Estimates from a network trained on simulations for known or invented materials (not first-principles results).

formula	functional	remark	elastic modulus (E) [GPa]
amorphous Zr54Hf28Si10Ta8 oxide	ML-r²SCAN+rVV10	a learned potential made the glass	130
a-Si₁₂.₃Ge₁₀.₇W₅.₄Ti₃.₂O₆₈.₅	ML-r²SCAN+rVV10	a learned potential made the glass	47.0
a-Pb₂₉Zn₉.₂Si₇.₈O₅₃.₉	ML-r²SCAN+rVV10	a learned potential made the glass	38.3
amorphous Si64Al21B15 oxynitride with 45% N	ML-r²SCAN+rVV10	a learned potential made the glass	145
amorphous tin-tellurium-selenium (5 at.% Sn, 39 at.% Te and 56 at.% Se)	ML-r²SCAN+rVV10	a learned potential made the glass	16.7
amorphous Ta50Ti34Si12La4 oxide	ML-r²SCAN+rVV10	a learned potential made the glass	92
amorphous cobalt-silicon-boron (58 at.% Co, 15 at.% Si and 27 at.% B)	ML-r²SCAN	a learned potential made the glass; the modulus is about 15% above a fully relaxed glass's	207
a-Hf₂₂.₂Pb₁₆.₇O₆₁.₁	ML-r²SCAN+rVV10	a learned potential made the glass	68
a-B₃₀.₇Al₅.₅Hf₃.₁O₆₀.₆	ML-r²SCAN+rVV10	a learned potential made the glass	45.7
amorphous arsenic-tellurium-sulfur (58 at.% As, 34 at.% Te and 8 at.% S)	ML-r²SCAN+rVV10	a learned potential made the glass	21.1
amorphous indium-sulfur (17 at.% In and 83 at.% S)	ML-r²SCAN+rVV10	a learned potential made the glass	18.8
a-B₃₂Y₈O₆₀	ML-r²SCAN+rVV10	a learned potential made the glass	64
a-Sn₂₃.₉Ga₆.₇In₄.₆O₆₄.₈	ML-r²SCAN+rVV10	a learned potential made the glass	128
a-Zr₁₄Hf₁₁.₅Y₉.₄O₆₅.₁	ML-r²SCAN+rVV10	a learned potential made the glass	136
amorphous arsenic-tellurium (28 at.% As and 72 at.% Te)	ML-r²SCAN+rVV10	a learned potential made the glass	18.9
amorphous Nb74Si23La3 oxide	ML-r²SCAN+rVV10	a learned potential made the glass	62
a-Hf₁₃.₅Y₁₁.₁Nb₉.₁O₆₆.₃	ML-r²SCAN+rVV10	a learned potential made the glass	119
a-Zn₁₅Al₁₃Sn₁₂.₆O₅₉.₅	ML-r²SCAN+rVV10	a learned potential made the glass	124
amorphous silicon-antimony-selenium-sulfur (7 at.% Si, 44 at.% Sb, 19 at.% Se and 30 at.% S)	ML-r²SCAN+rVV10	a learned potential made the glass	20.1
amorphous Sb73Al12Sn9Ga6 oxide	ML-r²SCAN+rVV10	a learned potential made the glass	93
a-Hf₂₇.₅B₃.₄Zr₃.₁O₆₆.₁	ML-r²SCAN+rVV10	a learned potential made the glass	144
amorphous gallium-antimony-tellurium-selenium (13 at.% Ga, 18 at.% Sb, 17 at.% Te and 52 at.% Se)	ML-r²SCAN+rVV10	a learned potential made the glass	22.0
amorphous Ir83Sc17 oxide	ML-r²SCAN+rVV10	a learned potential made the glass	93
a-Si₂₅.₆Mg₁₀.₈Y₃.₆O₄₅.₇N₁₄.₄	ML-r²SCAN+rVV10	a learned potential made the glass	117